A fitted model's guesses for possibly hypothetical materials (not simulated directly):

| Compound | Symmetry | Method | Result |
|---|---|---|---|
| Mg5Ag2SnPd5 | P21 | ML-r2SCAN meta-GGA | wavelength of the dip in R(λ) 446 nm |
| AlIrSe3 | Pnma | ML-r2SCAN meta-GGA | effective electron mass in the c direction 1.45 m_0 |